Estimated by a model fitted to DFT

When cubic HfRu(100) on top of hexagonal BaAg$_{5}$(10$\bar{1}$0) is calculated with ML-predicted r2SCAN+rVV10, the ideal work of separation is 2.8 J/m².